Fe4IrAlP (P4/mmm)
functional: ML-r2SCAN meta-GGA
θ_Debye: 409 K

La₈Ru₂Pt₃ (#12)
functional: ML-r2SCAN meta-GGA
θ_Debye: 146 K

K2AlB4N4H20 (I41/a)
functional: ML-r2SCAN meta-GGA
θ_Debye: 351 K

Sr3Zr6Ta2Ga18Pt3 (P4/mmm)
functional: ML-r2SCAN meta-GGA
θ_Debye: 333 K

HfTa (#221)
functional: ML-r2SCAN meta-GGA
θ_Debye: 214 K

Gd₃PtMo₃Si₂ (#189)
functional: ML-r2SCAN meta-GGA
θ_Debye: 314 K

Ti₄CSe₅ (#12)
functional: ML-r2SCAN meta-GGA
θ_Debye: 376 K

FeCrMg (P4/nmm)
functional: ML-r2SCAN meta-GGA
θ_Debye: 463 K